Estimated by a model fitted to DFT

| formula | functional | remark | ideal work of separation [J m-2] |
|---|---|---|---|
| cubic terbium arsenide (100) on an orthorhombic FeAl3Si2(001) substrate | ML-estimated r2SCAN+rVV10 | - | 1.9 |
| rhombohedral RbHoS2(11-20) on an orthorhombic dicalcium silicide (001) substrate | ML-estimated r2SCAN+rVV10 | - | 0.9 |
| tetragonal germanium dioxide (110) on a tetragonal barium peroxide (001) substrate | ML-estimated r2SCAN+rVV10 | - | 0.7 |
| Fm-3m Ag(100) on Pnnm FeP2(101) | ML-estimated r2SCAN+rVV10 | this method failed a lab check: work of separation | 2.1 |